Machine-learning estimates (not simulated directly)

Within ML-DFT (r2SCAN), Ru3Lu on amorphous Al2O3 (remark: a learned potential made the glass; this method failed a lab check) is found to have an effective work function of 3.87 eV.
crystalline WMoC₂ in contact with a-HfO₂, with 4.5 interfacial O atoms per nm² was studied in ML-DFT (r2SCAN) (remark: a learned potential made the glass; this method failed a lab check), where its effective work function equals 4.55 eV.
Within ML-DFT (r2SCAN), Au₃Ca in contact with a-HfO₂ (remark: a learned potential made the glass; this method failed a lab check) is found to have an effective work function of 3.68 eV.
Ru3Hf on amorphous SiO2 was studied in ML-DFT (r2SCAN) (remark: a learned potential made the glass; this method failed a lab check), where its effective work function equals 4.17 eV.